Neural-network predictions for possibly hypothetical materials (not calculations).

When In₁₈La₂Sc₁₃Ti₃ in P4/mmm, tetragonal is calculated with ML-r2SCAN meta-GGA, the highest plasma frequency is 2.7 eV.